Approximate values from a learned model for possibly hypothetical materials (not calculations)

ML-r2SCAN run on Ga2P [C2221] finished: predicted bandgap = 0.00 eV
ML-r2SCAN+rVV10 run on Al(111) in contact with ZrO₂(101) (tetragonal zirconia structure) (remark: this method failed a lab check) finished: interfacial work of separation = 1.11 J m-2
ML-r2SCAN+rVV10 run on Na₃AlTe₃(302̄) slab [P2₁/c, No. 14], from the bulk band edges finished: ionization potential (IP) = 4.77 eV
ML-r2SCAN run on SrZr₂WO₈(110) slab [P1̄, No. 2] finished: ionization potential (IP) = 6.54 eV
ML-r2SCAN with HSE06 band edges run on ZnS [P3m1, No. 156], Br-on-S substitution (Br(S)) (remark: further charges may be stable) finished: (0/+) charge transition level above the VBM = 3.38 eV
an ML model of a dielectric-dependent hybrid + SOC run on β-Ga₂O₃/β-(In₀.₂₅Ga₀.₇₅)₂O₃ interface, pseudomorphic on β-In₀.₅Ga₁.₅O₃(010) (remark: this method failed a lab check) finished: conduction band offset (second layer relative to the first layer) = -0.31 eV
ML-r2SCAN run on AlP(001)/PdPb₂ interface finished: specific interfacial energy = 0.86 J m-2
ML-r2SCAN+rVV10 run on W₀.₇₄Hf₀.₂₆O₂.₇₄ glass (remark: a learned potential made the glass) finished: density = 5.97 g/cm3
ML-r2SCAN+U and HSE06 run on Tl₂NiGeO₄ [P1̄, No. 2] finished: high-frequency dielectric constant = 4.68
ML-r2SCAN+rVV10 run on Hf₁₀Fe₃Cu₃Sb₅ [C2/m, No. 12] finished: incompressibility = 130 GPa
ML-r2SCAN run on Zn₁₁As(101̄0) slab [P3̄m1, No. 164] finished: specific surface energy = 0.58 J m-2
ML-r2SCAN run on Y₈Sc₆Al₁₆V₂NiPd₃ [I4mm, No. 107] finished: incompressibility = 85 GPa
ML-r2SCAN run on ZrTa on amorphous Al2O3 (remark: a learned potential made the glass; this method failed a lab check) finished: Φ_m,eff = 3.69 eV
ML-HSE06 run on Cs₂Rb₃TlCl₆(100) slab [C2/m, No. 12], from the bulk band edges finished: ionization potential (IP) = 5.95 eV
ML-r2SCAN run on Ta₀.₅₆Al₀.₂₈Y₀.₁₆O₂.₀₆ glass (remark: a learned potential made the glass) finished: predicted band gap (tail states included) = 3.83 eV
ML-r2SCAN run on ScRuIn₅(110) slab [P4/mmm, No. 123] finished: specific surface energy = 0.99 J m-2